Surrogate-model predictions

| Formula | Case | Method | Binding energy at E_F = the valence band's top [eV] |
|---|---|---|---|
| wurtzite GaN | Nb atom occupying a Ga site beside Mn replacing a Ga atom | ML-estimated HSE06 | -0.96 |